ML-hybrid DFT (HSE06) predicts that PPbAs (space group C222_1) has an estimated band gap of 0.14 eV.

ML-DFT (r2SCAN) predicts that MnAlVMo (space group Cm) has a bulk modulus of 145 GPa.

ML-DFT (r2SCAN) gives Te in dilute solid solution in elemental ruthenium (space group P6_3/mmc) a heat of solution from its element of 1.91 eV.

ML-DFT (r2SCAN) gives TiGa3 on Si(111) an interface energy of 1.06 J/m².

ML-r²SCAN+rVV10 gives Y6AlTe2 (space group P-62m) a plasma frequency of 1.82 eV.

ML-DFT (r2SCAN) gives a neutral Se vacancy defect (Vac_Se) in CuPtSe2 (space group P2_1/c) (Se-rich) a defect formation energy of 2.36 eV.

ML-DFT (r2SCAN) gives Li2CaTa2O7 (space group Cmcm) a bulk modulus of 137 GPa.

ML-DFT (r2SCAN) gives the zirconium–strontium anti-site defect pair in SrScZrN3 (space group C2/c) (charge: 0) an energy to exchange two nearby atoms of 2.61 eV.

ML-r²SCAN+rVV10 gives Se2SnBiP (space group P-1) a hole mass of 0.65 m_e.

ML-DFT (r2SCAN) gives LiGaAl2O5 (space group Ima2) a static permittivity of 10.5.

ML-r²SCAN+rVV10 predicts that hexagonal ThNi2(0001)/tetragonal NaMgAs(001) (remark: this method failed a lab check) has a work of separation of 1.15 J/m².

ML-DFT (r2SCAN) gives B and Fe on each other's sites in V2FeB2 (space group Immm) (charge: 0) an energy to exchange two nearby atoms of 3.74 eV.

ML-hybrid DFT (HSE06) gives N at the O position (N_O) in rhombohedral samarium oxide fluoride (remark: further charges may be stable; 4f levels left out) a transition level above valence band (0/-1) of 2.31 eV.

ML-r²SCAN+rVV10 with HSE06 band edges gives monolayer ZrS2 in contact with Mo(100) (remark: this method failed a lab check) an electron barrier of 0.57 eV.

ML-DFT (r2SCAN) predicts that Zr3Mo on an a-Al2O3 substrate, interfacial oxygen 7 nm⁻² (remark: a learned potential made the glass; this method failed a lab check) has an effective work function of 3.44 eV.

ML-r²SCAN+rVV10 predicts that the (0001) surface of Ra3Nb2O8 (space group R-3) has an ionization energy of 4.64 eV.

ML-r²SCAN+rVV10 gives amorphous boron aluminum zirconium oxynitride (Al/(B+Al+Zr) = 0.35, Zr/(B+Al+Zr) = 0.18, N/(N+O) = 0.38) (remark: a learned potential made the glass) a formation energy of -2.25 eV/atom.

ML-r²SCAN+rVV10 gives C8H24Co6NiTi4 (space group P-1) a mean electron mass of 6.1 m_e.

ML-DFT (r2SCAN) gives C-doped Ru at 900 K a free energy of segregation to grain boundaries of -1.03 eV.

ML-r²SCAN+rVV10 predicts that Fr2LiAsS4 (space group Fddd) has a hole mass of 2.58 m_e.

ML-DFT (r2SCAN) predicts that ScPd6In8 (2-1-16) (space group R-3) has a work function of 4.23 eV.

ML-r²SCAN with HSE06 band edges gives a S-on-Pa antisite (S_Pa) in Rb2BaPaS4 (space group P2/m) (remark: further charges may be stable) a transition level above valence band (+1/0) of 0.50 eV.

ML-HSE06 with spin–orbit coupling predicts that In0.0625Al0.0625Ga0.875Sb/In0.25Al0.75As on GaSb(001) (remark: this method failed a lab check) has an electron barrier from the first layer into the second of -0.04 eV.

ML-DFT (r2SCAN) gives Ta2Pt3 (100) (space group Cmcm) a work function of 4.90 eV.